Task: estimate the ML-r2SCAN+rVV10 result for Sc2GeI2 in P-3m1.
Answer: vibrational Helmholtz energy A_vib at 50 K 25.2 meV/atom

Task: estimate the ML-r²SCAN result for AgAl3As2O2 in P-4m2.
Answer: vibrational Helmholtz energy A_vib at 50 K 53.9 meV/atom